{"compound": "hexagonal BaLa5In3(0001) surface", "space_group": "P-62m", "method": "ML-BEEF-vdW, on RPBE's structures", "H adsorption energy (BEEF-vdW) [eV]": -0.84}
{"compound": "hexagonal TmCo6Si4(20-21) surface", "space_group": "P-6m2", "method": "ML-RPBE", "Ead of Cl using RPBE [eV]": -1.81}
{"compound": "orthorhombic Ti3Nb2B6(201) surface", "space_group": "Cmmm", "method": "ML-RPBE", "Ead of O using RPBE [eV]": -2.24}
{"compound": "trigonal ErZr2ON2(01-12) surface", "space_group": "P-3m1", "method": "an ML model of the study of adsorption in HSE06 (starting from r2SCAN's structures)", "hybrid-DFT (HSE06) adsorption energy for *S [eV]": -2.47}
{"compound": "cubic RhPd7(111) surface", "space_group": "Fm-3m", "method": "ML-r2SCAN meta-GGA", "meta-GGA (r2SCAN) adsorption energy for *S [eV]": -2.10}
{"compound": "Pt5GeIn", "space_group": "I4mm", "system": "(001) surface", "method": "ML-RPBE", "Ead of C using RPBE [eV]": 2.16}
{"compound": "Si7GeSeS7", "space_group": "P21/m", "system": "(10-2) surface", "method": "ML-r2SCAN meta-GGA", "energy of adsorption of CH3 (r²SCAN meta-GGA) [eV]": 0.51}
{"compound": "trigonal WIr3Sn4(0001) surface", "space_group": "P3m1", "method": "ML-RPBE", "Ead of H using RPBE [eV]": -0.39}